Task: estimate the ML-r2SCAN result for Mn3NbAl2Cr3W3 (P63mc).
Answer: spin polarisation P(E_F) -2 %

Task: estimate the ML-r2SCAN+rVV10 result for a rhombohedral SrCN2(01-12)/hexagonal MgTe(11-20) junction.
Answer: shortest nearest-neighbor distance across the interface 2.1 angstrom